Estimates, from a fitted model

For each compound: ML-estimated bulk modulus K [gigapascals]; ML-estimated melting temperature [K]; ML-estimated heat conductivity [W/(cm K)]
Au2 Er1 Ni1: 128, 1530, 0.267
Au1 Ba2 F1 N2: 55, 1273, 0.0167
Mg1 O2 Pd1: 152, 1890, 0.250
SmH: 58, 1406, 0.190
Cl3 In1: 13.4, 681, 0.0169
Mo0.75Sc2.25N2 [P-3m1, no. 164]: 188, 2353, 0.143
Ba4 K1 O12 V3: 58, 1717, 0.0168
Cd6 Rb1: 33.4, 637, 0.239
C2 Cu1 Mn1 Nd2 O10: 103, 1423, 0.0193
Ba6 Mn2 O17 Ru2 Sn2: 131, 1780, 0.0217
As1 O4 Ti1: 78, 1270, 0.0314
Re0.1Mo0.9P2: 218, 1858, 0.129
KBaF3: 40.1, 1324, 0.0242
GaAs0.97Bi0.03 [F-43m, no. 216]: 73, 1365, 0.176
LiZn0.6Ga0.4: 44.0, 793, 0.52
V0.98Nb0.02N [P-62m]: 283, 2594, 0.261